Approximate values: calculated results with some random noise added.

The value we adopt for the approximate r²SCAN upper limit on E_mig for 3D diffusion of V_O-mediated Cl_O diffusion in tetragonal stannous oxide (No. 129, +3 charge state) (remark: The lowest form's or the saddle's largest moves, in the smaller cell and then in HSE06, add up to over 0.8 Å, so HSE06's value is less sure) is 2.8 eV.
In this work, the Em in the (1 0 0) plane (upper bound) for As_i diffusion in β-gallium(III) oxide (No. 12, +3 charge state) at the approximate r²SCAN level is about 1.79 eV.
In this work, the upper limit on E_mig for 3D diffusion for N migration by the interstitial mechanism in WSe2 (P63/mmc, bulk 2H, charge 0, unpaired electrons: 1) at the approximate r²SCAN level is 3.47 eV.
In the case of P migration by the interstitial mechanism in GaN (P63mc, wurtzite, charge -1) (remark: In r2SCAN a form with the displaced host atom further from the guest, or the host further rearranged, lies up to 0.5 eV below the lowest compact form), the upper limit on E_mig for 3D diffusion from approximate r²SCAN is 1.72 eV.
The approximate r²SCAN result for the Em in the (0 0 1) plane (upper bound) of Sn_i diffusion in β-gallium(III) oxide (No. 12, +2 charge state) is 2.22 eV.
In this work, the upper limit on E_mig for 3D diffusion for B migration by the vacancy mechanism in TiSi2 (Fddd, C54, on Si's site, paired with a vacancy of Si) at the approximate r²SCAN level is about 0.7 eV.
The upper limit on E_mig for 3D diffusion obtained with approximate r²SCAN for V_O-mediated S_O diffusion in wurtzite beryllia (No. 186, +2 charge state) is 2.93 eV.
For reference, the approximate r²SCAN upper limit on E_mig for 3D diffusion for Br_i diffusion in ordered zinc-blende InGaAs2 (No. 115, -1 charge state) is 1.6 eV.
The approximate r²SCAN data give the upper limit on E_mig for 3D diffusion for Zn_i diffusion in monoclinic zirconium dioxide (No. 14, +2 charge state) as about 2.3 eV.
For Be migration by the interstitial mechanism in HfO2 (P21/c, monoclinic, charge +2), the upper limit on E_mig for 3D diffusion at the approximate r²SCAN level of theory is about 3.12 eV.
Entry for H migration by the interstitial mechanism in HfZrO4 (Pc, ordered ferroelectric, charge -1): approximate r²SCAN upper limit on E_mig for 3D diffusion = about 1.50 eV.
In this work, the Em in the (0 1 0) plane (upper bound) for V_Hf-mediated Y_Hf diffusion in polar orthorhombic hafnia (No. 29, -5 charge state) (remark: The r2SCAN search in the smaller supercell gave a path whose top lies 0.7 eV above this path's highest saddle in that same cell; The guest and the vacancy have formal charges of one sign, so they may repel, and be kept together only by the definition) at the approximate r²SCAN level is 2.93 eV.
The approximate r²SCAN upper limit on E_mig for 3D diffusion for V_Ni-mediated Ru_Ni diffusion in orthorhombic nickel monosilicide (No. 62) is about 3.3 eV.
Entry for Li_i diffusion in θ-aluminum oxide (No. 12, +1 charge state): approximate r²SCAN Em in the (2 0 -1) plane (upper bound) = about 2.04 eV.
If you need the upper limit on E_mig for 3D diffusion for Ge_i diffusion in β-gallium(III) oxide (No. 12, +2 charge state), approximate r²SCAN gives 2.25 eV.
Q: What is the approximate r²SCAN upper limit on E_mig for 3D diffusion for Ru_i diffusion in zircon-type hafnium orthosilicate (No. 141, +2 charge state) (remark: At the highest saddle the closed shell isn't the lowest electronic state; If the spin changes on the way, to 2 unpaired electrons, the barrier in r2SCAN could be as low as 1.84 eV; If the spin changes on the way, to 2 unpaired electrons, the barrier in HSE06 could be as low as 1.96 eV)? A: 3.5 eV.
This section concerns K_i diffusion in monoclinic hafnia (No. 14, +1 charge state), whose Em in the (-1 0 2) plane (upper bound) in approximate r²SCAN is 2.4 eV.
The approximate r²SCAN upper limit on E_mig for 3D diffusion for H migration by the interstitial mechanism in Ga2O3 (C2/m, β-phase, charge +1) is 1.35 eV.
